Estimated by a model fitted to DFT

Crystal & System & Method & Result \\
\hline
ferroelectric orthorhombic hafnia & interstitial F next to Hf-site Lu & ML-DFT-HSE06 & pairing energy (positive means attraction) for $\mathrm{Lu_{Hf}}$ (q = -1) + $\mathrm{F_{i}}$ (q = +1) → ($\mathrm{Lu_{Hf}}$-$\mathrm{F_{i}}$) (q = 0) 0.74 eV \\
monoclinic zirconium dioxide & interstitial H next to Zr-site In & surrogate DFT-HSE06 & pairing energy (positive means attraction) for neutral pair from neutral constituents 4.88 eV \\